Neural-network predictions for real and hypothetical materials (not simulated directly)

Within ML-HSE06+SOC, the Zn₀.₉₃₇₅Mg₀.₀₆₂₅S₀.₆₈₇₅Te₀.₃₁₂₅/MgS₁₋ₓTeₓ (x = 0.125) heterojunction, strained to AlAs₀.₉₃₇₅P₀.₀₆₂₅ (001) (remark: this method failed a lab check) is found to have a VBO (Zn₀.₉₃₇₅Mg₀.₀₆₂₅S₀.₆₈₇₅Te₀.₃₁₂₅ − MgS₀.₈₇₅Te₀.₁₂₅) of 0.92 eV. Within ML-r2SCAN, RaRuV₂O₈ (P3̄) is found to have a mh of 9.0 m_0.